Within ML-DFT-r2SCAN, Pd/GaN(0001) is found to have an interface energy of 0.2 J m-2. The (001) face of Ba2 Co1 Pd6 Rh1 (space group P4mm, No. 99) was studied in ML-DFT-r2SCAN, where its surface energy equals 0.9 J m-2. the cubic InP(110)/cubic SrTiO3(100) interface was studied in ML-r²SCAN+rVV10 (remark: this method failed a lab check), where its interfacial work of separation equals 0.6 J m-2. The (100) face of Al1 Ga1 O24 Sb2 Sn8 (space group Immm, No. 71) was studied in ML-DFT-r2SCAN, where its VBM depth below vacuum equals 7.6 eV.